compound & space group & functional & predicted band gap [eV] \\
\hline
YZn2Si6Ni4Ru & #1 & ML-HSE06 & 0.00 \\